Properties predicted by machine learning for known or invented materials (not calculations):

formula; space group; method; remark; predicted band gap [eV]
triclinic Li2GaAlO4; P-1; ML-DD-r2SCANH with spin-orbit coupling; -; 7.87
orthorhombic Fr3RbHf2In4F26; Cmmm; ML-HSE; -; 6.21
triclinic C21H14F2O2; P-1; ML-HSE; -; 3.24
KAlAgSnTe2Se2; P21/c; ML-HSE06 with spin-orbit coupling; -; 0.86
SrPd2ZnSb; P21/m; ML-HSE; -; 0.00
FeNiRhSi; F-43m; ML-HSE; -; 0.00
monoclinic SmYB2O6; C2/c; ML-HSE; 4f levels left out; 6.70
rhombohedral Tl2RaS2; R-3m; ML-HSE; -; 2.17
monoclinic Ba2AgAlS4; P2_1/c; ML-HSE; -; 3.30
KSr14U8Cr8O48; P1; ML-HSE; -; 2.35
triclinic Cd8Sn4Ge4AsP15; P1; ML-DD-r2SCANH; -; 1.47
monoclinic Bi3MnSe6; P2_1/m; ML-HSE; -; 0.08
orthorhombic Na23N8H; Pmn2_1; ML-HSE; -; 0.65
monoclinic Ca9O2Se7; P2_1; ML-HSE; -; 3.50
orthorhombic Sr2ZrO4; Pbca; ML-HSE; -; 5.34
monoclinic HfMoCl8; P2; ML-HSE; -; 1.63